# Properties predicted by machine learning for materials that may not exist (not first-principles results)

tetragonal Be17Nb2Fe2Co4Tc2 in P4/mmm | ML-r²SCAN | estimated band gap: 0.00 eV
tetragonal Sr2SbAs2Pt4Se in I4/mmm | ML-r²SCAN | estimated band gap: 0.00 eV